Within ML-RPBE, V2InFe2Co2Pt6(1 1 0) in Fm-3m is found to have an adsorption energy of O by RPBE of -0.86 eV. Na2La2Sn3O10(0 0 1) in I4/mmm was studied in an ML model of the study of adsorption in HSE06 (starting from r2SCAN's structures), where its adsorption energy of H by HSE06 equals 0.72 eV. Rh5ScIn6(1 1 8) in I-4m2 was studied in ML-RPBE, where its adsorption energy of N by RPBE equals 0.20 eV. Within an ML model of the study of adsorption in HSE06+D4 (starting from r2SCAN+rVV10's structures), the (102) surface of AgBa2InO4 in I-42m is found to have an adsorption energy of S by HSE06+D4 of -0.41 eV. CrNiGe(21-30) in P-62m was studied in ML-RPBE, where its adsorption energy of CO by RPBE equals -1.50 eV. Within ML-RPBE, Ce3Ga4Ag6Pd12(11-20) in P3 is found to have an adsorption energy of OH by RPBE of -1.05 eV. CuMoS2(1 1 -2) in P2_1/c was studied in ML-RPBE, where its adsorption energy of O by RPBE equals 0.86 eV. Mn3CP(1 1 -1) in Cm was studied in ML-RPBE, where its adsorption energy of N by RPBE equals -0.34 eV. Within an ML model of the study of adsorption in HSE06 (starting from r2SCAN's structures), Cu2Ga2CVS8(1 0 -1) in C2 is found to have an adsorption energy of O by HSE06 of 1.56 eV. The (100) surface of TaN in Fm-3m was studied in ML-r2SCAN meta-GGA, where its adsorption energy of F by r2SCAN equals -2.13 eV. Within ML-r2SCAN meta-GGA, the (001) surface of VPd14Ge in Cmmm is found to have an adsorption energy of CO by r2SCAN of -1.89 eV. CoRuAl2(1 1 1) in P4/mmm was studied in ML-RPBE, where its adsorption energy of Cl by RPBE equals -1.04 eV. Pr5Tl3(0 0 1) in I4/m was studied in ML-r2SCAN meta-GGA, where its adsorption energy of H2O by r2SCAN equals -0.96 eV. TiIn2Sn(0 0 1) in P4/mmm was studied in ML-RPBE, where its adsorption energy of O by RPBE equals -0.26 eV. CaNd5Ce3(10-10) in P6_3/mcm was studied in ML-RPBE, where its adsorption energy of O by RPBE equals -3.18 eV. Within ML-RPBE, the (11-20) surface of Al2Ni6Sn3Ge4 in P63/mmc is found to have an adsorption energy of CO by RPBE of -1.22 eV.